Surrogate-model predictions (not calculations):

[ML-r²SCAN] orthorhombic V2Sn3 (Pmmn): ρ(300 K) = 99 μΩ cm
[ML-r2SCAN+rVV10 with HSE06 band edges] RhF3(01-12)/SrZn2As2(0001) heterointerface: valence band lineup (film measured from the substrate) = -1.59 eV
[ML-r²SCAN] CaTa6Pd5PtC8 (P63/mmc): estimated band gap = 0.00 eV
[ML-r2SCAN+rVV10 with HSE06 band edges] monoclinic AgCdInSe3 (Cm), Ag on the Cd site (Ag_Cd) (remark: further charges may be stable): ε(0/−) − E_v = 0.11 eV
[ML-r²SCAN] orthorhombic Ba3Pt4Bi4(112) surface (Immm): surface energy per unit area = 0.52 J/m2
[ML-r2SCAN+rVV10] double-layer Nb3Br8 (remark: this method failed a lab check): interlayer separation energy = 0.235 J/m2
[ML-r2SCAN+rVV10] hexagonal carbon (P63/mmc), isolated Ag solute atom: heat of solution with respect to the pure elemental solute = 7.61 eV
[an ML model of a learned potential] amorphous Si23.8Al11.3Y2.6O49.8N12.5: density (d) = 2.79 g cm⁻³
[ML-r2SCAN+rVV10] ML InSe on a Ti(0001) electrode: unrelaxed separation energy per unit area = 5.13 J/m2
[ML-r²SCAN] rhombohedral In7SnO12 (R-3): ρ(300 K) = 11.3 μΩ cm
[ML-r2SCAN+rVV10 with HSE06 band edges] ZrS2(0001)/YOF(01-12) heterointerface, fit 2: valence band lineup (film measured from the substrate) = 0.73 eV
[ML-r²SCAN] orthorhombic SrZnOTe (P212121): conduction-band effective mass = 0.247 mₑ
[ML-r²SCAN] La3Zr (P21/m): estimated band gap = 0.00 eV
[ML-r2SCAN+rVV10] amorphous Si0.74Al0.26O0.66N0.81 (remark: a learned potential made the glass): Young's modulus (Y) = 182 GPa
[ML-r²SCAN] monoclinic Ti8CO3 (C2/m): shear modulus G = 107 GPa
[ML-r2SCAN+rVV10] Ba2YF2 (I4/mmm), (102) surface: electron work function = 2.40 eV
[ML-r²SCAN] orthorhombic La2Ag2Al3 (Cmcm), Ag_La + La_Ag antisite pair, charge: 0: formation energy of a close antisite pair = 1.72 eV
[ML-r2SCAN+U and HSE06] monoclinic Ca2TiMoO6 (C2): total (electronic + ionic) dielectric constant = 35.5
[ML-r2SCAN with HSE06's shift] amorphous Al58Ti34Hf8 oxide (remark: a learned potential made the glass; this method failed a lab check): estimated Tauc band gap = 4.30 eV
[ML-HSE06+SOC] junction between Ga0.9375In0.0625As and Ge0.25Si0.75, pseudomorphic on Si0.25Ge0.75(001) (remark: this method failed a lab check): conduction band lineup (second layer measured from the first layer) = -0.37 eV
[ML-r2SCAN with HSE06 band edges] monoclinic Ag3Sn3Ge2TeP9 (Cm), In at the Sn position (In_Sn), under the most favorable growth conditions for the defect (remark: further charges may be stable): formation energy (E_F = E_g/2) = 0.18 eV
[ML-r2SCAN+U] monoclinic Np4Cd3Hg3Rh2O18 (P21): E_form = -2.01 eV atom⁻¹
[ML-r2SCAN+D3] amorphous As17Ga16Ge16Se51 (remark: a learned potential made the glass): energy of formation = -0.27 eV atom⁻¹
[ML-r2SCAN+rVV10 with HSE06 band edges] Cu(001) on Ga2O3(010) (β-gallia structure): n-type Schottky barrier height = 1.26 eV